Surrogate-model predictions

## 4H-SiC, single Ga atom replacing C next to Ge on the Si sublattice
ML-predicted HSE06 results
binding energy associated with Ga_C(+2) + Ge_Si(0) → Ga_C–Ge_Si(+2): 0.12 eV